Crystal, Symmetry, Case, Method, Remark, Result
"non-crystalline Se-S-Si-Ge (28 at.% S, 16 at.% Si and 7 at.% Ge, balance Se)", -, -, ML-r²SCAN+D3, a learned potential made the glass, predicted gap without tail states 2.1 eV
CdSe/MgSe interface (substrate: ZnTe(001)), -, -, ML-HSE06 + SOC, this method failed a lab check, electron barrier from the first layer into the second 1.3 eV
NbTc, Pm-3m, "neutral Tc vacancy, Tc-rich", ML-r²SCAN, -, defect formation energy 3.1 eV
NaTaO₃/KTa₀.₇₅Nb₀.₂₅O₃ interface (substrate: NdGaO₃(001)), -, -, an ML model of a dielectric-dependent hybrid + SOC, this method failed a lab check, electron barrier from the first layer into the second -0.8 eV
ThSe₂I₂(110), C2/m, -, ML-r²SCAN+rVV10, -, surface energy 0.2 J/m²
α-SeO₂(100) contacted by cubic La(100), -, -, ML-r²SCAN+rVV10 with HSE06 band edges, this method failed a lab check, electron barrier 1.6 eV
"trigonal Ta₂C(0001)/fcc Ag(111) stack, coincidence cell 3", -, -, ML-r²SCAN+rVV10, this method failed a lab check, work of separation 3.4 J/m²
OsNiSi, Pnma, -, ML-r²SCAN, -, mean linear thermal expansion at 300 K 8 ppm/K